Surrogate-model predictions for possibly hypothetical materials (not simulated directly)

- BeNi₂Y₃B₆ [Cmmm, No. 65]: ML-r2SCAN meta-GGA bulk modulus 158 GPa
- P4/mmm CoPt(101) on Fm-3m TaN(100): ML-r2SCAN+rVV10 (remark: this method failed a lab check) work of separation 3.22 J/m²
- film of cubic carbon (111) on tetragonal Mg₂NF (101): ML-r2SCAN+rVV10 with HSE06 band edges valence offset (film less substrate) 0.05 eV
- ordered CaTe₀.₅S₀.₅(21-34) surface [R-3m, No. 166], from the bulk band edges: ML-HSE06 hybrid DFT ionization energy 4.80 eV
- AuYSi₃ [I4mm, No. 107], neutral missing yttrium atom, yttrium chemical potential at its upper limit: ML-r2SCAN meta-GGA formation energy 2.90 eV
- CoNb₂O₆(110) surface [Pca2₁, No. 29]: ML-r2SCAN meta-GGA ionization energy 6.11 eV
- monolayer PbI2 on In(001): ML-r2SCAN+rVV10 with HSE06 band edges (remark: this method failed a lab check) electron barrier -0.20 eV
- TiNa₂S₃ [C2/c, No. 15]: ML-r2SCAN meta-GGA estimated band gap 1.31 eV